Surrogate-model predictions

Task: estimate the ML-r²SCAN+rVV10 result for C2/m CuAl(001) on Pm-3m Ti3AlN(110).
Answer: W_sep 3.9 J m-2

Task: estimate the ML-r²SCAN+rVV10 result for hexagonal ScB2(11-20) on top of η′-Cu6Sn5(001).
Answer: W_sep 3.1 J m-2

Q: What does ML-r²SCAN+rVV10 give for Mg(0001) on top of LaPO4(001) (monazite structure) (remark: this method failed a lab check: a work of adhesion's change between two substrates)?
A: The W_sep is 0.7 J m-2.

Q: What does ML-r²SCAN+rVV10 give for tetragonal CoPt(101) on top of X1-La2SiO5(010) (remark: this method failed a lab check: work of separation)?
A: The W_sep is 1.1 J m-2.

Task: estimate the ML-r²SCAN+rVV10 result for Sn(100) on top of NbC(110) (rock salt structure) (remark: this method has passed no lab check, and failed one on pairs that react).
Answer: W_sep 2.3 J m-2

Q: What does ML-r²SCAN+rVV10 give for tetragonal MnIr(110) on top of fcc Pt(111)?
A: The W_sep is 5 J m-2.

Task: estimate the ML-r²SCAN+rVV10 result for Ti(0001) on top of Y2SiO5(−111) (X2 oxyorthosilicate structure) (remark: this method failed a lab check: a work of adhesion's change between two substrates).
Answer: W_sep 2 J m-2

Q: What does ML-r²SCAN+rVV10 give for tetragonal MgF2(101) on top of hexagonal GaS(0001)?
A: The W_sep is 0.2 J m-2.

Task: estimate the ML-r²SCAN+rVV10 result for fcc Al(100) on top of orthorhombic AgCu2PS4(010) (remark: this method failed a lab check: work of separation).
Answer: W_sep 0.8 J m-2

Q: What does ML-r²SCAN+rVV10 give for cubic LaRh2(111) on top of cubic SrHg(100)?
A: The W_sep is 2.1 J m-2.

Task: estimate the ML-r²SCAN+rVV10 result for hexagonal Zn(0001) on top of rhombohedral NaLuS2(10-14) (remark: this method failed a lab check: work of separation).
Answer: W_sep 0.6 J m-2

Task: estimate the ML-r²SCAN+rVV10 result for tetragonal V5Si3(100) on top of tetragonal BaHI(001) (remark: this method failed a lab check: work of separation).
Answer: W_sep 1 J m-2

Q: What does ML-r²SCAN+rVV10 give for orthorhombic ScGe(001) on top of CrB-type NiB(111)?
A: The W_sep is 2.4 J m-2.

Q: What does ML-r²SCAN+rVV10 give for perovskite Ti3AlC(111) on top of tetragonal TaO2(100)?
A: The W_sep is 3.5 J m-2.

Task: estimate the ML-r²SCAN+rVV10 result for TiSi2(010) (Fddd) on top of tetragonal TaP(001).
Answer: W_sep 4.1 J m-2

Q: What does ML-r²SCAN+rVV10 give for Pm-3m CoGa(110) on Fd-3m MgAl2O4(110) (remark: this method failed a lab check: work of separation)?
A: The W_sep is 1.1 J m-2.